Neural-network predictions for known or invented materials (not first-principles results)

C32H30Cl2N6Pd in C2
functional: ML-r2SCAN+rVV10 shifted to the HSE06 gap
Abbe value: 20.5

TiN(100) on SeO2(100)
functional: ML-r2SCAN+rVV10 with HSE06 band edges
remark: this method failed a lab check
Schottky barrier height for holes: 2.93 eV

Re8W in I4/mmm
functional: ML-DFT (r2SCAN)
imaginary part of the dielectric constant due to interband transitions at 1.5 eV: 25.5

IrRu3Ta2Ti3 in C2/m
functional: ML-DFT (r2SCAN)
CIELAB lightness: 79.7

CoCrHfO5 in C2/c
functional: ML-r2SCAN+U
B/G: 2.51

Ba3Al4O9 in Cmm2
functional: ML-DFT (r2SCAN)
mean vibrational frequency: 386 cm^-1

La2OS2 in P21/c
functional: ML-DFT (r2SCAN)
ε_ionic: 12.9

AsNd5S5 in C2/m
functional: ML-DFT (r2SCAN)
imaginary part of the dielectric constant due to interband transitions at 3 eV: 2.60

K3CrH7 in C2/c
functional: ML-r2SCAN shifted to the HSE06 gap
birefringence Δn at long wavelengths: 0.0203

Ag2GeS3(010)/CuGaSe2(110)
functional: ML-r2SCAN+rVV10
shortest interatomic distance across the interface: 2.26 Å

CsF5Pd2 in Imma
functional: ML-DFT (r2SCAN)
F_vib including zero-point energy at 1000 K: -361 meV/atom

CoScZrO5 in Cc, at 300 K
functional: ML-r2SCAN+U
v_median of heat-carrying phonons: 3.56 km s⁻¹